Surrogate-model predictions

β-Ga2O3 [C2/m], diffusion of gallium-site tantalum via gallium vacancies, singly negative / estimated HSE06 / migration barrier 2.79 eV
anatase (TiO2), carbon at an interstitial site next to indium incorporated on the titanium sublattice (C_i–In_Ti) / ML-predicted HSE06 / binding energy (positive if they attract) (Fermi level at mid-gap) 0.63 eV
beta-Si3N4, aluminum incorporated on the silicon sublattice next to silver incorporated on the silicon sublattice (AlSi–AgSi) / estimated HSE06 (remark: shallow levels aren't counted) / transition level below conduction band (+1/0) 5.77 eV
ordered ferroelectric Hf0.5Zr0.5O2 [Pc], interstitial aluminum (Al_i) diffusion, singly negative / ML-estimated HSE06 / migration barrier 1.51 eV
GeO2 [P42/mnm], Fe migration by the vacancy mechanism, rutile, on Ge's site, paired with a vacancy of Ge, charge -3 / surrogate HSE06 / migration barrier 2.9 eV
rhombohedral perovskite AlLaO3, zirconium incorporated on the aluminum sublattice next to calcium incorporated on the lanthanum sublattice (ZrAl–CaLa) / surrogate HSE06 / binding energy (positive if they attract) (between neutral defects) 5.34 eV
wurtzite AlN [P6_3mc], zirconium incorporated on the aluminum sublattice next to cadmium incorporated on the aluminum sublattice (ZrAl–CdAl) / ML-predicted HSE06 / binding energy (positive if they attract) (between neutral defects) 4.33 eV
zinc-blende GaSb [F-43m], interstitial niobium (Nb_i) diffusion, singly positive / ML-predicted r2SCAN / migration barrier 1.22 eV